Estimated by a model fitted to DFT

crystal, symmetry, case, theory, remark, result
α-Al2O3, -, one Ni atom in an interstitial position and B on the Al sublattice on neighbouring sites, estimated HSE06, shallow levels aren't counted, location of ε(+1/0) above the valence band edge 4.23 eV
HfO2, Pca21, P on O's site next to interstitial Na, ML-estimated HSE06, shallow levels aren't counted, 0/-2 thermodynamic level (from VBM) 5.66 eV